# Estimates from a network trained on simulations for real and hypothetical materials

ML-r²SCAN+U run on trigonal C1 Cd1 Fe1 O6 [P-31c] finished: spin polarisation of current = 98 %
ML-r²SCAN+U run on FeCr3(PS4)6 [P1] finished: spin polarisation of current = 95 %